# Values estimated by a neural network for materials that may not exist (not calculations)

amorphous Ga69La31 oxide | an ML model of a learned potential | density: 4.95 g/cm³
La3O4 in I-43d, no. 220 | ML-PBEsol + spin-orbit coupling | phonon-limited resistivity at 300 K: 202 μΩ cm
Ta11VGe3B10 in Cm | ML-r2SCAN | plasma frequency: 3.29 eV
β-Al0.75In0.5Ga0.75O3/β-Al0.75Ga1.25O3 interface grown on β-Al0.5Ga1.5O3(−201) | an ML model of a dielectric-dependent hybrid + spin-orbit coupling (remark: this method failed a lab check) | electron barrier from the first layer into the second: 0.46 eV
Ba2IrPtGe in P4/mmm, no. 123 | ML-r2SCAN | shear modulus: 25.6 GPa
NbN2F5 in Imm2 | ML-r2SCAN+rVV10 | hole mass: 13.9 m_e
amorphous Sb54Se29Nb17 | ML-r2SCAN with HSE06's shift (remark: a learned potential made the glass; this method failed a lab check) | predicted Tauc gap: 0.76 eV
glassy aluminum germanium phosphorus hafnium oxide (Ge/(Al+Ge+P+Hf) = 0.19, P/(Al+Ge+P+Hf) = 0.12, Hf/(Al+Ge+P+Hf) = 0.05) | ML-r2SCAN with HSE06's shift (remark: a learned potential made the glass; this method failed a lab check) | predicted Tauc gap: 5.28 eV